These calculated values have been blurred a little, so none is exact

1. corundum Al2O3 in R-3c, rhombohedral, diffusion of interstitial bromine, 1- charge state: approximate DFT (r2SCAN) migration barrier (in all three dimensions) 1.65 eV
2. cubic Y2O3 in Ia-3, interstitial H next to interstitial O: approximate hybrid DFT (HSE06) transition level above valence band (+2/+1) 0.35 eV
3. 4H-SiC in P6_3mc, hexagonal, substitutional boron impurity at the carbon site adjacent to a substitutional germanium impurity at the silicon site: approximate hybrid DFT (HSE06) transition level above valence band (0/-1) 0.54 eV
4. monoclinic HfO2 in P2_1/c, monoclinic, substitutional silicon impurity at the hafnium site adjacent to a vacant hafnium site: approximate hybrid DFT (HSE06) (remark: Si_Hf–v_Hf(-4) may not be converged; Si_Hf–v_Hf can rearrange into a lower defect) transition level above valence band (-3/-4) 1.35 eV
5. wurtzite AlN in P63mc, C on N's site next to Ga on Al's site: approximate hybrid DFT (HSE06) binding energy (positive if they attract) (Fermi level at mid-gap) 0.02 eV
6. α-GaN, vacant gallium site adjacent to the hydrogen interstitial: approximate hybrid DFT (HSE06) binding energy (positive if they attract) (between neutral defects) 5.25 eV
7. ordered Hf0.5Zr0.5O2 in Pc, monoclinic, substitutional lanthanum impurity at the hafnium site adjacent to a substitutional yttrium impurity at the zirconium site, ordered alloy structure: approximate hybrid DFT (HSE06) (remark: the host may rearrange around La_Hf(+1)) binding energy (positive if they attract) (La_Hf(+1) + Y_Zr(-1) → La_Hf–Y_Zr(0)) 1.1 eV
8. BN in F-43m, cubic, substitutional magnesium impurity at the boron site adjacent to a substitutional oxygen impurity at the nitrogen site: approximate hybrid DFT (HSE06) binding energy (positive if they attract) (between neutral defects) 6.41 eV
9. BAs in F-43m, Ti migration by the interstitial mechanism, zinc-blende, charge +1, unpaired electrons: 3: approximate DFT (r2SCAN) (remark: If the spin changes on the way, to 1 unpaired electrons, the barrier in r2SCAN could be as low as 2.75 eV; If the spin changes on the way, to 1 unpaired electrons, the barrier in HSE06 could be as low as 2.76 eV) migration barrier (in all three dimensions) 3.66 eV
10. zincblende GaP in F-43m, cubic, substitutional oxygen impurity at the phosphorus site adjacent to a substitutional sulfur impurity at the phosphorus site: approximate hybrid DFT (HSE06) binding energy (positive if they attract) (O_P(+1) + S_P(+1) → O_P–S_P(+2)) -0.59 eV
11. β-Ga2O3, substitutional tin impurity at the gallium site adjacent to a substitutional zinc impurity at the gallium site: approximate hybrid DFT (HSE06) binding energy (positive if they attract) (Sn_Ga(+1) + Zn_Ga(-1) → Sn_Ga–Zn_Ga(0)) 0.5 eV
12. diamond cubic Si, substitutional boron impurity adjacent to the chromium interstitial: approximate hybrid DFT (HSE06) binding energy (positive if they attract) (Fermi level at mid-gap) 0.28 eV
13. monoclinic ZrO2 in P21/c, Ge on Zr's site next to Ti on Zr's site: approximate hybrid DFT (HSE06) (remark: the host may rearrange around Ge_Zr–Ti_Zr(+2)) transition level above valence band (+2/+1) 0.11 eV
14. tetragonal TiSrO3, substitutional magnesium impurity at the titanium site adjacent to a vacant strontium site: approximate hybrid DFT (HSE06) (remark: sensitive to the host's soft mode; the perfect host can distort, which the reference lacks; the host may rearrange around Mg_Ti–v_Sr(0); the host may rearrange around Mg_Ti(0); the host may rearrange around v_Sr(0)) binding energy (positive if they attract) (between neutral defects) 0.31 eV
15. diamond-cubic Ge, substitutional sulfur impurity adjacent to a substitutional sulfur impurity: approximate hybrid DFT (HSE06) binding energy (positive if they attract) (Fermi level at the valence band's top) 2.04 eV
16. zircon-type ZrSiO4, substitutional aluminum impurity at the silicon site adjacent to a substitutional aluminum impurity at the silicon site: approximate hybrid DFT (HSE06) binding energy (positive if they attract) (Al_Si(-1) + Al_Si(-1) → Al_Si–Al_Si(-2)) -0.27 eV